Surrogate-model predictions

1. monoclinic Nb₂Se₃(101̄) on an orthorhombic Ca₂SnO₄(101) substrate: ML-estimated r²SCAN+rVV10 (remark: this method failed a lab check: work of separation) W_sep 0.9 J/m^2
2. cubic TiRu(100) on an orthorhombic NiSi(111) substrate: ML-estimated r²SCAN+rVV10 W_sep 4.6 J/m^2
3. Cmcm TiSi2(001) on I41/amd WB(001): ML-estimated r²SCAN+rVV10 W_sep 3.4 J/m^2
4. Cmcm NiB(010) on R-3m KTbS2(0001): ML-estimated r²SCAN+rVV10 (remark: this method failed a lab check: work of separation) W_sep 0.3 J/m^2
5. Pmmn Cu3Al(021) on P63mc ZnO(10-10): ML-estimated r²SCAN+rVV10 (remark: this method failed a lab check: work of separation) W_sep 1.8 J/m^2
6. body-centered cubic Na(100) on a cubic SrS(100) substrate: ML-estimated r²SCAN+rVV10 (remark: this method failed a lab check: work of separation) W_sep 0.4 J/m^2
7. hexagonal Nb₅N₆(101̄0) on a tetragonal TiAl₃(101) substrate: ML-estimated r²SCAN+rVV10 W_sep 3.6 J/m^2
8. orthorhombic perovskite NaMgF₃(010) on a rhombohedral SmSI(0001) substrate: ML-estimated r²SCAN+rVV10 W_sep 0.2 J/m^2
9. Pm-3m HoMg(100) on P4/mbm RbAlF4(001): ML-estimated r²SCAN+rVV10 (remark: this method failed a lab check: work of separation) W_sep 0.4 J/m^2
10. Pm-3m PrCd(100) on Fm-3m SrTe(100): ML-estimated r²SCAN+rVV10 (remark: this method failed a lab check: work of separation) W_sep 0.7 J/m^2
11. Nb(110)/B-terminated HfB₂(0001) (aluminium diboride structure): ML-estimated r²SCAN+rVV10 (remark: this method has passed no lab check, and failed one on pairs that react) W_sep 6.9 J/m^2
12. tetragonal SnO₂(100) on an ilmenite-type CaSnO₃(101̄4) substrate: ML-estimated r²SCAN+rVV10 W_sep 1.6 J/m^2
13. Cu(001) on LaOBr(001) (matlockite structure): ML-estimated r²SCAN+rVV10 (remark: this method failed a lab check: a work of adhesion's change between two substrates) W_sep 0.4 J/m^2
14. rhombohedral Fe₂O₃(0001) on a SiO₂(101) [I4̄2d] substrate: ML-estimated r²SCAN+rVV10 W_sep 2 J/m^2
15. face-centered cubic Al(111) on a hexagonal AlB₂(101̄2) substrate: ML-estimated r²SCAN+rVV10 W_sep 2 J/m^2
16. R-3m RbHoSe2(11-20) on Pnma SrCaGe(001): ML-estimated r²SCAN+rVV10 W_sep 0.9 J/m^2